ML-DFT (r2SCAN) gives LiAlSn2F12 in R-3 a rigidity modulus of 29 GPa.
ML-DFT (r2SCAN) predicts that Ag in dilute solid solution in palladium has an E_sol relative to the pure solute element of 0.0 eV.